Estimates, from a fitted model

Columns: ML-estimated high-frequency dielectric constant; ML-estimated Debye temperature [K]
BaSi3O7 is 2.69 531
potassium thallium gallium sulfide K0.6Tl0.4GaS2 is 4.87 214
GaInK2Te2S2 is 5.4 184
H6C6S0.95Te0.05 is 3.32 252
manganese iodide MnI is 5.6 151
cobalt hafnium fluoride CoHfF6 is 1.99 287
BiSbTeS2 is 21.4 187
NdGaO7Si2 (P2_1/c) is 3.10 515